# Values estimated by a neural network for materials that may not exist (not first-principles results)

| formula | symmetry | theory | remark | result |
|---|---|---|---|---|
| Mg3RhAg2Ga3 | P-62m | ML-r2SCAN meta-GGA | - | elastic stiffness C44 40.9 GPa |
| Ca₂Ni₆Bi₆Mo₃O₂₃ | P4mm, #99 | ML-r2SCAN+U and HSE06 | - | absolute value of the hydrostatic piezoelectric modulus dh 6.05 pC/N |
| Fm-3m Au(100) on Fm-3m Cu(110), fit 4 | - | ML-r2SCAN+rVV10 | - | work function of Au minus that of Cu 0.61 eV |
| Rb3Cu3P2 | R-3m | ML-r2SCAN with spin–orbit coupling | - | r²SCAN energy gap with spin-orbit interaction 1.50 eV |
| Cu8HfSi3S12 | P1 | ML-r2SCAN+rVV10 and r2SCAN | - | hole polaron effective mass 1.40 mₑ |
| Ta12Nb6Sn2Sb3Mo | I-4m2 | ML-r2SCAN meta-GGA | - | Poisson coefficient 0.330 |
| Ac₂OPF | C2/m, #12 | ML-r2SCAN meta-GGA | - | CB1–CB2 separation 0.64 eV |
| Ge₂Se₃ | P3̄1m, #162 | ML-vdW-DF-cx | - | volume per atom 24.0 Å³/atom |
| CaIrIn₄ | Cmcm, #63 | ML-r2SCAN meta-GGA | - | electrical resistivity times electron mean free path (ρ·λ) for transport along the best axis 12.2 ×10⁻¹⁶ Ω m² |
| SrAlRhSi₂ | I4̄m2, #119 | ML-r2SCAN meta-GGA | - | lightness in the CIE L*a*b* color space 74.5 |
| NaBaBiF₆ | P312, #149 | ML-r2SCAN+U | - | electron mass m* in the basal (ab) plane 1.27 mₑ |
| NiSnV₄O₁₂ | P1, #1 | ML-r2SCAN+U and HSE06 | - | maximum longitudinal piezoelectric stress coefficient 0.59 C/m2 |
| HfLaMnCo | P4/mmm, #123 | ML-r2SCAN meta-GGA | - | electronic density of states at the Fermi level N(EF) 0.75 per eV per atom |
| MgB₂(101̄1)/MgSb₂O₆(100) contact | - | ML-r2SCAN+rVV10 with HSE06 band edges | this method failed a lab check | Schottky barrier to the valence band 3.48 eV |
| Zn0.6875Cd0.3125Se/Al0.5625Ga0.4375As on GaAs(001) | - | ML-HSE06 with spin–orbit coupling | - | predicted bandgap of Zn₀.₆₈₇₅Cd₀.₃₁₂₅Se 1.87 eV |
| Cr₃Sb₂O₄F₆ | P2₁, #4 | ML-r2SCAN+U | - | electron DOS effective mass 4.0 mₑ |